# ML estimates for materials that may not exist (not first-principles results)

[ML-r2SCAN+rVV10] single-layer GaS on a Hf(0001) electrode: unrelaxed work of separation W_sep = 5.47 J/m2
[ML-r2SCAN+rVV10] single-layer BiOBr on a MoSi₂(110) electrode: unrelaxed work of separation W_sep = 0.51 J/m2
[ML-r2SCAN+rVV10] single-layer h-BN on a Cd(10-10) electrode: unrelaxed work of separation W_sep = 0.31 J/m2
[ML-r2SCAN+rVV10] single-layer SnO on a Nb₂CS₂ electrode: unrelaxed work of separation W_sep = 0.27 J/m2
[ML-r2SCAN+rVV10] single-layer PdS₂ on a ZrC(100) electrode: unrelaxed work of separation W_sep = 0.81 J/m2
[ML-r2SCAN+rVV10] single-layer SnO on a TaC(100) electrode: unrelaxed work of separation W_sep = 0.74 J/m2
[ML-r2SCAN+rVV10] single-layer ZrSe₂ on a 1T-TaSe₂ electrode: unrelaxed work of separation W_sep = 0.27 J/m2
[ML-r2SCAN+rVV10] single-layer Bi₂Te₃ on an Y(0001) electrode: unrelaxed work of separation W_sep = 3.52 J/m2
[ML-r2SCAN+rVV10] single-layer GaSe on a NiTe₂ electrode: unrelaxed work of separation W_sep = 0.26 J/m2
[ML-r2SCAN+rVV10] monolayer PtSe2 on VSe2: unrelaxed work of separation W_sep = 0.30 J/m2
[ML-r2SCAN+rVV10] single-layer SnO on an Ir(110) electrode: unrelaxed work of separation W_sep = 2.95 J/m2
[ML-r2SCAN+rVV10] single-layer GaS on a ZrSiTe electrode: unrelaxed work of separation W_sep = 0.24 J/m2